Estimated by a model fitted to DFT

Formula & Symmetry & System & Theory & Remark & Result \\
\hline
InP & F-43m & Ni migration by the interstitial mechanism, zinc-blende, charge +1 & ML-r²SCAN & - & migration barrier 0.59 eV \\
β-Ga2O3 & C2/m, #12 & interstitial He diffusion, charge state +2 & ML-HSE06 & - & migration barrier 0.91 eV \\
4H-SiC & - & defect pair of Au incorporated on the C sublattice and Cu at an interstitial site & estimated HSE06 & - & association energy (Au_C⁻² + Cu_i⁺¹ ⇌ (Au_C-Cu_i)⁻¹, positive means attraction) 1.85 eV \\
wurtzite GaN & P63mc & Si on Ga's site next to interstitial Fe & ML-estimated HSE06 & - & association energy (Si_Ga⁺¹ + Fe_i⁺¹ ⇌ (Si_Ga-Fe_i)⁺², positive means attraction) -0.5 eV \\
monoclinic HfO2 & P2_1/c, #14 & interstitial N diffusion, charge state -3 & surrogate r²SCAN & - & migration barrier 2.34 eV \\
2H-WS2 & P6_3/mmc, #194 & defect pair of Ca incorporated on the W sublattice and F at an interstitial site & ML-predicted HSE06 & - & association energy (Ca_W⁻² + F_i⁻¹ ⇌ (Ca_W-F_i)⁻³, positive means attraction) -0.4 eV \\
2H-MoS2 & - & defect pair of Ge incorporated on the Mo sublattice and Ta incorporated on the Mo sublattice & ML-predicted HSE06 & shallow levels aren't counted & (-1/-2) double acceptor level below the conduction band 0.76 eV \\
Ge & - & interstitial Te diffusion, charge state 0 & surrogate r²SCAN & - & migration barrier 1.39 eV \\